Estimates, from a fitted model

# ML-estimated band gap [eV]; ML-estimated Debye temperature [K]; ML-estimated formation enthalpy [eV atom⁻¹]; ML-estimated shear modulus [gigapascals]
Cu1.72Cd1.16Sn0.99S0.2Se3.8 [No. 82] 0.94 216 -0.46 20.6
SrMnV2O7 1.85 379 -2.6 33.3
CsAg2P3Se6 2.08 150 -0.35 9.6
YbAg0.92K0.08O2 [No. 166] 3.53 279 -2.4 36.6
K2Zn2Te3 2.45 173 -0.9 11.8
Si0.8CGe0.2 2.84 996 -0.29 188
Rb2HfBr2Cl4 [No. 225] 4.43 151 -2.2 8.5
Sn0.7Ca0.3S 1.27 261 -1.0 25.3